Predictions of a model fitted to DFT for possibly hypothetical materials.

crystal	space group	theory	valence spin splitting coefficient α [eV Å]
SrS2O6	Cmcm	ML-r2SCAN + SOC	0.0000
Ba6Sc2Ti4O17	P63/mmc, #194	ML-r2SCAN + SOC	0.0000
RbNa2CuS2	I4/mmm, #139	ML-r2SCAN + SOC	0.0000
AgGaGeS4	I-4	ML-r2SCAN + SOC	0.1330
C11H24FNO2	P-1, #2	ML-r2SCAN + SOC	0.0000
IrAs3Se9	P-1, #2	ML-r2SCAN + SOC	0.0000
Ge2TeS6	P21, #4	ML-r2SCAN + SOC	0.0994
Hg2NaScCl4	Cm, #8	ML-r2SCAN + SOC	0.1324
LiLaBr4	C2/c	ML-r2SCAN + SOC	0.0000
C10H10Br2N2O8	R-3	ML-r2SCAN + SOC	0.0000
NaCa6In6Sb13O48	P-1, #2	ML-r2SCAN + SOC	0.0000
Pt5H16N2O11S2U	P-1, #2	ML-r2SCAN + SOC	0.0000